Predictions of a model fitted to DFT for materials that may not exist (not simulated directly)

We ran ML-r²SCAN on SrGa2O4 (Cm) and found that its 66 component of the elastic stiffness tensor in Voigt notation is 34 GPa. When Cu2AuF6 (P-1) is calculated with ML-r²SCAN, the 66 component of the elastic stiffness tensor in Voigt notation is 9 GPa. We ran ML-r²SCAN+rVV10 on ordered CdS$_{0.25}$Se$_{0.75}$ (Pmmm, #47) and found that its 66 component of the elastic stiffness tensor in Voigt notation is 29 GPa. When Sc10ZnMoRu12 (I4/mmm) is calculated with ML-r²SCAN, the 66 component of the elastic stiffness tensor in Voigt notation is 62 GPa.